Predictions of a model fitted to DFT.

Ge3Ir2Tb3 (No. 63) was studied in ML-r2SCAN, where its bare plasma frequency ω_pl equals 2.81 eV. H9K6Lu4 (No. 164) was studied in ML-r2SCAN, where its bare plasma frequency ω_pl equals 1.86 eV. CuPd6Pt5 (No. 216) was studied in ML-r2SCAN, where its bare plasma frequency ω_pl equals 5.30 eV. Within ML-r2SCAN, AuMg5 (No. 152) is found to have a bare plasma frequency ω_pl of 5.37 eV. Au2Mg4Pd3 (No. 12) was studied in ML-r2SCAN, where its bare plasma frequency ω_pl equals 6.50 eV. Within ML-r2SCAN, AlCo2Fe6 (No. 164) is found to have a bare plasma frequency ω_pl of 5.53 eV. Within ML-r2SCAN, Fe5Sn (No. 12) is found to have a bare plasma frequency ω_pl of 5.28 eV. Within ML-r2SCAN, SrRhAl4 (P4/nbm) is found to have a bare plasma frequency ω_pl of 4.43 eV. La3Al6GePd6Pt (P4/mmm) was studied in ML-r2SCAN, where its bare plasma frequency ω_pl equals 4.32 eV. B90Hf44Pt (No. 65) was studied in ML-r2SCAN, from the Fermi surface, where its direction-averaged plasma frequency equals 3.14 eV. CuSi2 (No. 225) was studied in ML-r2SCAN, where its Drude plasma frequency calculated with r2SCAN equals 8.75 eV. Within ML-r2SCAN, O6Sr2TiW (No. 225) is found to have a bare plasma frequency ω_pl of 3.41 eV. Within ML-r2SCAN, Al3MnSi2Zr3 (No. 38) is found to have a bare plasma frequency ω_pl of 1.90 eV. BaMg4Ag4 (I4/m) was studied in ML-r2SCAN, where its Drude plasma frequency calculated with r2SCAN equals 4.72 eV. Within ML-r2SCAN, Sb2SrZn2 (No. 164) is found to have a bare plasma frequency ω_pl of 1.09 eV. Within ML-r2SCAN, SbTh2 (No. 140) is found to have a bare plasma frequency ω_pl of 3.81 eV. ScMg11Cd (C2/m) was studied in ML-r2SCAN, where its bare plasma frequency ω_pl equals 4.48 eV. Within ML-r2SCAN, N7Ti8 (No. 12) is found to have a bare plasma frequency ω_pl of 3.56 eV. Within ML-r2SCAN, Cr3Ga2LuN2 (No. 156) is found to have a bare plasma frequency ω_pl of 1.85 eV. Hf6Sn5Zn (No. 65) was studied in ML-r2SCAN, where its bare plasma frequency ω_pl equals 4.24 eV. CoGe4Ni2 (No. 12) was studied in ML-r2SCAN, where its bare plasma frequency ω_pl equals 4.54 eV. Within ML-r2SCAN, Ga12Hf2Ni3PdSb3 (No. 38) is found to have a bare plasma frequency ω_pl of 3.59 eV. CuLaNi (No. 62) was studied in ML-r2SCAN, where its bare plasma frequency ω_pl equals 3.11 eV. Within ML-r2SCAN, Ga3PdSr3 (No. 12) is found to have a bare plasma frequency ω_pl of 2.78 eV.